Machine-learning estimates, not calculations

## Ibam V6Si5(010) on Pm-3m ScPt3(100)
surrogate r2SCAN+rVV10 results
work of separation W$_{sep}$: 4.58 J m-2

## P-3c1 Mg4Nb2O9(0001) on Pnma YAlO3(110)
surrogate r2SCAN+rVV10 results
work of separation W$_{sep}$: 1.96 J m-2